| crystal | space group | case | theory | energy to exchange two nearby atoms [eV] |
|---|---|---|---|---|
| FeBON | Pmc2$_1$, no. 26 | B/N site exchange, charge: 0 | ML-DFT-r2SCAN | 5.22 |
| Al$_9$Bi$_2$Sb$_9$ | R3m, no. 160 | Bi/Al site exchange, charge: 0 | ML-DFT-r2SCAN | 1.50 |
| Ag$_2$InSn | Fm$\bar{3}$m, no. 225 | In/Sn site exchange, charge: 0 | ML-DFT-r2SCAN | 0.12 |
| Sc$_3$CuAu$_2$ | P4/mmm, no. 123 | Cu/Au site exchange, charge: 0 | ML-DFT-r2SCAN | 0.00 |
| Sc6Zn2Bi2C3F20 | Pm-3m | C and Sc on each other's sites, charge: 0 | ML-DFT-r2SCAN | 6.66 |
| Gd$_3$MoO$_7$ | P$\bar{1}$, no. 2 | Mo/Gd site exchange, charge: 0 | ML-DFT-r2SCAN | 2.00 |
| Y2Zr5Ir3 | Cmc21 | Y and Ir on each other's sites, charge: 0 | ML-DFT-r2SCAN | 2.68 |
| Mg$_2$Al$_5$Bi$_3$Pd$_{25}$ | I$\bar{4}$m2, no. 119 | Al/Pd site exchange, charge: 0 | ML-DFT-r2SCAN | 0.50 |
| Ta5Zn4Cu12Pt9 | R3m | Cu and Zn on each other's sites, charge: 0 | ML-DFT-r2SCAN | -0.17 |
| CaRu$_2$Ga$_2$ | C2/m, no. 12 | Ru/Ga site exchange, charge: 0 | ML-DFT-r2SCAN | 1.04 |
| Ni$_2$Ir$_4$Sn$_2$B | I4/mmm, no. 139 | Ni/Ir site exchange, charge: 0 | ML-DFT-r2SCAN | 0.00 |
| GeSF2 | Pnna | Ge and S on each other's sites, charge: 0 | ML-r2SCAN+rVV10 | 4.57 |
| MnIn$_3$ | P4mm, no. 99 | In/Mn site exchange, charge: 0 | ML-DFT-r2SCAN | 0.76 |
| MoMn$_2$SnN | P4/mmm, no. 123 | Mo/Mn site exchange, charge: 0 | ML-DFT-r2SCAN | 0.85 |
| BaMnRuP$_2$ | P4/nmm, no. 129 | Ba/Ru site exchange, charge: 0 | ML-DFT-r2SCAN | 5.84 |
| Pd$_2$HfGe | Cmcm, no. 63 | Hf/Pd site exchange, charge: 0 | ML-DFT-r2SCAN | 1.80 |